Surrogate-model predictions

Calculations on I on P's site next to Mg on Ga's site in 3C-GaP with surrogate HSE06 (remark: shallow levels aren't counted) yield a +1/-1 charge-state transition energy above the VBM of 2.2 eV. Calculations on F on S's site next to interstitial Li in bulk 2H-WS2 with ML-estimated HSE06 (remark: shallow levels aren't counted) yield a thermodynamic +1/0 level above the valence band of 0.66 eV. With estimated HSE06, we obtain for one Zn atom in place of a host Si atom paired with the F interstitial at nearest-neighbour distance in sinoite (Si2N2O) (remark: shallow levels aren't counted) a ε(+1/0) − E_V of 0.33 eV. With ML-HSE06, we obtain for a complex of an As_Si substitution and a sodium atom at an interstitial site in SiGe, ordered as zinc blende (the real alloy is random) (remark: shallow levels aren't counted) a +2/0 charge-state transition energy above the VBM of 0.85 eV. Calculations on the Lu_Hf-Sc_Hf complex in ferroelectric orthorhombic HfO2 with ML-estimated HSE06 (remark: shallow levels aren't counted) yield a +2/+1 level, VBM-referenced of 0.41 eV. With surrogate HSE06, we obtain for the 1NN complex of one Pd atom in place of a host Si atom with a single Zn atom replacing Si in Si-I (remark: shallow levels aren't counted) a transition level above valence band (0/-1) of 0.93 eV. With estimated HSE06, we obtain for an extra Be atom between lattice sites as a nearest neighbour of Be at a site normally held by Ti in anatase TiO2 (space group I41/amd) (remark: shallow levels aren't counted) a transition level for +3/+2 relative to the VBM of 0.5 eV. With surrogate HSE06, we obtain for As on S's site next to Mg on Mo's site in 2H-MoS2 (space group P63/mmc) (remark: shallow levels aren't counted) a transition level above valence band (0/-1) of 0.44 eV. Calculations on Ag on the Si sublattice as a nearest neighbour of an interstitial Na atom in alpha-quartz SiO2 (space group P3221) with ML-HSE06 (remark: shallow levels aren't counted) yield an energy of the 0/-1 transition above the valence band top of 2.23 eV. Calculations on the Co_i-Ga_i pair in wurtzite GaN with estimated HSE06 (remark: shallow levels aren't counted) yield a transition level above valence band (+1/0) of 2.98 eV. Calculations on a nearest-neighbor pair of a Si atom occupying a Hf site and substitutional Sc on the Hf sublattice in HfSiO4 (space group I41/amd) with surrogate HSE06 (remark: shallow levels aren't counted) yield a transition level for -1/-2 relative to the VBM of 5.42 eV. With ML-estimated HSE06, we obtain for a complex of Zr occupying one Si site and the Co_i defect at nearest-neighbour separation in 4H-SiC (remark: shallow levels aren't counted) a ε(0/-1) above the valence band maximum of 2.77 eV. Calculations on Hf on Al's site next to Mo on Al's site in wurtzite AlN with ML-HSE06 (remark: shallow levels aren't counted) yield an energy of the 0/-1 transition above the valence band top of 4.77 eV. With ML-HSE06, we obtain for the C_O-Ga_Sr pair in tetragonal SrTiO3 (remark: shallow levels aren't counted) a E(+7/+5) − E_VBM of 1.68 eV. Calculations on one La atom in place of a host Zr atom next to Sc substituting for Si in zircon (ZrSiO4) with surrogate HSE06 (remark: shallow levels aren't counted) yield a +1/0 thermodynamic level (from VBM) of 0.26 eV. With estimated HSE06, we obtain for a nearest-neighbor pair of F replacing an O atom and a C_Sn substitution in rutile SnO2 (remark: shallow levels aren't counted) a ε(+2/+1) referenced to the valence band edge of 0.25 eV.